Surrogate-model predictions for possibly hypothetical materials (not calculations)

the BP (110)/Ca interface was studied in ML-DFT-r2SCAN, where its specific interface energy γ_i equals -1.2 J m-2.
the InGaP₂ (001)/NbB₂ interface was studied in ML-DFT-r2SCAN, where its specific interface energy γ_i equals 1.0 J m-2.
Within ML-DFT-r2SCAN, the ZnO (0001̄)/OsB₂ interface is found to have a specific interface energy γ_i of 0.8 J m-2.
Within ML-DFT-r2SCAN, Sm on SiGe(110) is found to have a specific interface energy γ_i of -2.3 J m-2.
Within ML-DFT-r2SCAN, the AlN (0001)/Ta₂C interface is found to have a specific interface energy γ_i of 1.9 J m-2.
Within ML-DFT-r2SCAN, the Si (110)/LaPd₃ interface is found to have a specific interface energy γ_i of -0.1 J m-2.
Within ML-DFT-r2SCAN, the Ge (111)/ScGa₂ interface is found to have a specific interface energy γ_i of 0.4 J m-2.
Zr5Si3 on O-terminated diamond(001) was studied in ML-DFT-r2SCAN, where its specific interface energy γ_i equals -4.5 J m-2.
Within ML-DFT-r2SCAN, the AlGaSb₂ (110)/VSi₂ interface is found to have a specific interface energy γ_i of 1.6 J m-2.
TiSi2 on c-BN(001) was studied in ML-DFT-r2SCAN, where its specific interface energy γ_i equals 3.1 J m-2.
Sc on Ga2AsSb(001) was studied in ML-DFT-r2SCAN, where its specific interface energy γ_i equals -2.9 J m-2.
the Ge (111)/AuAl₂ interface was studied in ML-DFT-r2SCAN, where its specific interface energy γ_i equals 0.8 J m-2.
Within ML-DFT-r2SCAN, the BP (110)/Cd interface is found to have a specific interface energy γ_i of 1.6 J m-2.
the GaAs (001)/ScNiGa₂ interface was studied in ML-DFT-r2SCAN, where its specific interface energy γ_i equals 0.5 J m-2.
the AlP (001)/WN interface was studied in ML-DFT-r2SCAN, where its specific interface energy γ_i equals -1.3 J m-2.
Within ML-DFT-r2SCAN, the AlGaN₂ (101̄0)/YPt₃ interface is found to have a specific interface energy γ_i of 1.1 J m-2.